Formula, Symmetry, Theory, Predicted E_g [eV]
ZnNiAlB4, "C2/c, #15", ML-HSE06 hybrid DFT, 0.00
Eu8V6O19, "Amm2, #38", ML-HSE06 hybrid DFT, 0.05